Surrogate-model predictions

estimated r²SCAN+rVV10 run on TiIr3(111)/Ti2GaN(0001) interface finished: work of separation = 6 J/m²